ML-DFT-r2SCAN predicts that a-Si–Sc–Al–O–N (23.5 at.% Si, 10.1 at.% Sc, 2.5 at.% Al, 60.1 at.% O and 3.8 at.% N) (remark: a learned potential made the glass) has an estimated gap with tail states of 3.8 eV.
ML-r2SCAN+D3 gives amorphous Si25As16Te59 (remark: a learned potential made the glass) an estimated bandgap without tail states of 1.2 eV.
ML-DFT-HSE06 predicts that amorphous Ge60Mg40 oxynitride with 17% N (remark: a learned potential made the glass) has an estimated gap with tail states of 3.8 eV.
ML-r2SCAN+D3 gives a-SbTeSe (atomic ratio Sb:Te:Se = 5:86:9) (remark: a learned potential made the glass) an estimated bandgap without tail states of 0.9 eV.
ML-DFT-r2SCAN predicts that amorphous As64Al31Ta5 oxide (remark: a learned potential made the glass) has an estimated gap with tail states of 3.5 eV.
ML-DFT-HSE06 gives amorphous Si92Sc8 oxynitride with 40% N (remark: a learned potential made the glass) an estimated gap with tail states of 4.2 eV.
ML-DFT-r2SCAN gives a-Sc–Ta–Si–O (23.4 at.% Sc, 7.6 at.% Ta, 5 at.% Si and 64 at.% O) (remark: a learned potential made the glass) an estimated gap with tail states of 4.0 eV.
ML-r2SCAN+D3 predicts that a-AsTeSe (atomic ratio As:Te:Se = 63:5:32) (remark: a learned potential made the glass) has an estimated bandgap without tail states of 1.4 eV.